Machine-learning estimates, not calculations

Within ML-r²SCAN, V_Si-mediated As_Si diffusion in carborundum (SiC) (No. 216) (3C, q=-1) is found to have a migration barrier of 3.78 eV.